{"formula": "Ag(111) with a TmTl(110) overlayer", "xc": "ML-r2SCAN+rVV10", "remark": "this method failed a lab check", "interfacial work of separation [J/m²]": 2.06}
{"formula": "a-Ge12As11Sb11Se66", "xc": "ML-DFT-r2SCAN", "remark": "a learned potential made the glass", "static k value": 12.0}
{"formula": "junction between AlSb and CdMgSe (50% Cd), (001) orientation, at the in-plane lattice constant of CdSe", "xc": "ML-HSE06 + SOC", "remark": "this method failed a lab check", "valence band offset E_v(AlSb) − E_v(Cd0.5Mg0.5Se) [eV]": 1.62}
{"formula": "Fe2(HVO3)3", "sg": "P63/m", "case": "evaluated at temperature T = 300 K", "xc": "ML-r2SCAN+U", "isotopically pure lattice thermal conductivity [W/(m K)]": 4.3}
{"formula": "Ca3PN(110) surface", "sg": "Pm-3m", "xc": "ML-DFT-r2SCAN", "surface formation energy [J/m²]": 0.97}
{"formula": "CaMgGa4Se4O16", "sg": "P-1", "xc": "ML-DFT-HSE06", "predicted electronic band gap [eV]": 5.56}
{"formula": "RuTcO4(11-20) surface", "sg": "P3m1", "xc": "ML-DFT-r2SCAN", "electron work function [eV]": 5.49}
{"formula": "CuHg2GaS4", "sg": "I-4", "case": "interstitial H", "xc": "ML-r2SCAN with HSE06 band edges", "remark": "further charges may be stable", "donor level (+1/0) above E_v [eV]": 0.95}
{"formula": "Si/Si0.375Ge0.625 on Si0.1875Ge0.8125(001)", "xc": "ML-HSE06 + SOC", "remark": "this method failed a lab check", "conduction band offset E_c(Si0.375Ge0.625) − E_c(Si) [eV]": 0.56}
{"formula": "Fe(110) on NaF(001) (rock salt structure)", "xc": "ML-r2SCAN+rVV10", "remark": "this method failed a lab check", "interfacial work of separation [J/m²]": 0.43}
{"formula": "a-(Y2O3)0.626(TiO2)0.26(ZrO2)0.114", "xc": "ML-r2SCAN+rVV10", "remark": "a learned potential made the glass", "E_form [eV/atom]": -3.77}
{"formula": "Si-terminated V3Si(111) (A15 structure) with a Tl(0001) overlayer", "xc": "ML-r2SCAN+rVV10", "remark": "this method failed a lab check", "interfacial work of separation [J/m²]": 1.71}